Predictions of a model fitted to DFT for possibly hypothetical materials (not simulated directly):

## orthorhombic Rh3Zn4Ta in Pmma, orthorhombic
ML-r2SCAN results
predicted band gap: 0.00 eV

## amorphous SiO2/HfO2 with an oxide layer of 50% Be and 50% Ra
ML-r2SCAN results
remark: a learned potential made the glass; this method failed a lab check; the HfO2 is largely crystalline
threshold shift: -0.669 V

## hexagonal Lu3CuSnS7 in P6_3, hexagonal
ML-r2SCAN+rVV10 results
mean lattice thermal conductivity with one isotope of each element at 300 K by the Boltzmann equation in r2SCAN: 1.30 W/(m K)

## TcP3(100)/LiTaO3(11-20) heterojunction
ML-r2SCAN+rVV10 with HSE06 band edges results
valence offset (film less substrate): 3.53 eV

## (10-1) monoclinic BaSc(O2)2 surface in C2/m, monoclinic
ML-r2SCAN results
surface energy: 0.40 J/m2

## Y3BiO6 in R-3
ML-DD-RSH-CAM with spin-orbit coupling results
predicted band gap: 4.43 eV

## rhombohedral thallium antimony telluride (TlSbTe2) in R-3m, rhombohedral, (10-11) surface, from the bulk band edges
ML-r2SCAN+rVV10 results
ionization energy: 4.33 eV

## bilayer AgGaNi2S6
ML-r2SCAN+rVV10 results
remark: this method failed a lab check
work of separation: 0.434 J/m²

## KZn2CO3 in P21/c
ML-r2SCAN results
electronic permittivity: 3.09

## monoclinic NaYHf2O6 in C2/c, monoclinic
ML-r2SCAN results
mean electron effective mass: 0.59 m_e

## (0001) rhombohedral Ca3MnO4 surface in R-3m, rhombohedral, from the bulk band edges
ML-HSE06 results
ionization energy: 4.58 eV

## triclinic Ga8B7BiAs8P8 in P1, triclinic
ML-r2SCAN results
electronic permittivity by r2SCAN: 12.9

## monoclinic Mg4Pd5Au in C2/m, monoclinic
ML-r2SCAN results
plasma frequency: 5.73 eV

## (001) tetragonal HfTiRe surface in P4/nmm, tetragonal
ML-LDA results
surface energy: 1.55 J/m2

## Lu on Si(110)
ML-r2SCAN results
interface energy: -1.69 J/m²

## (001) triclinic Ac8Be6In12Hg3O39 surface in P-1, triclinic
ML-r2SCAN results
surface energy: 1.00 J/m2

## SrMnWO6 in P6322
ML-HSE06, on the structure from r2SCAN+U results
electronic permittivity: 4.31

## amorphous Ge0.08As0.34Se0.58
ML-r2SCAN with HSE06's shift results
remark: a learned potential made the glass; this method failed a lab check
predicted Tauc gap: 1.62 eV

## tetragonal ordered Hf2Se0.5S0.5 in P4mm, tetragonal
ML-r2SCAN results
predicted band gap: 0.00 eV

## cubic Dy3In2Al3O12 in Ia-3d, cubic
ML-HSE06 results
remark: 4f levels left out
predicted band gap: 5.41 eV

## P63/mmc MnAs(10-10) on P-4m2 InGaAs2(001) [zincblende (100)]
ML-r2SCAN+rVV10 with HSE06 band edges results
remark: this method failed a lab check
electron barrier: 0.29 eV

## amorphous Se47Nb38Ti15 oxide
ML-r2SCAN+rVV10 results
remark: a learned potential made the glass
density: 4.26 g/cm³

## AlN(10-10) on a BaGeF6(01-12) substrate
ML-r2SCAN+rVV10 results
remark: this method failed a lab check
work of separation: 1.07 J/m²

## triclinic Cs2Ga2(O2)(PO4)2 in P-1, triclinic
ML-r2SCAN+U results
hole mass: 13.4 m_e